Neural-network predictions for real and hypothetical materials (not simulated directly)

## In0.375Al0.25Ga0.375As0.375Sb0.625/Al0.1875Ga0.8125Sb on GaAs0.375Sb0.625(001)
ML-HSE06 with spin–orbit coupling results
remark: this method failed a lab check
hole barrier from the first layer into the second: -0.22 eV